Output of a DFT surrogate for possibly hypothetical materials (not calculations).

With ML-HSE06 + SOC, we obtain for the interface of AlPSb (Sb content 25%) with Al₀.₅Ga₀.₅As₀.₉₃₇₅P₀.₀₆₂₅ grown on GaAs₀.₅₆₂₅P₀.₄₃₇₅(001) (remark: this method failed a lab check) a CBO (Al₀.₅Ga₀.₅As₀.₉₃₇₅P₀.₀₆₂₅ − AlP₀.₇₅Sb₀.₂₅) of 0.48 eV.

Calculations on AlAs/Al0.5Ga0.5As on GaAs0.75P0.25(001) with ML-HSE06 + SOC (remark: this method failed a lab check) yield a CBO (Al₀.₅Ga₀.₅As − AlAs) of 0.30 eV.

Calculations on GaAs0.3125Sb0.6875/In0.0625Al0.9375P on AlAs(001) with ML-HSE06 + SOC (remark: this method failed a lab check) yield a CBO (In₀.₀₆₂₅Al₀.₉₃₇₅P − GaAs₀.₃₁₂₅Sb₀.₆₈₇₅) of -0.43 eV.

Calculations on the interface of AlGaN (Al content 37.5%) with InAlN (In content 12.5%) grown on GaN(0001) with ML-HSE06 + SOC (remark: this method failed a lab check) yield a CBO (In₀.₁₂₅Al₀.₈₇₅N − Al₀.₃₇₅Ga₀.₆₂₅N) of 0.20 eV.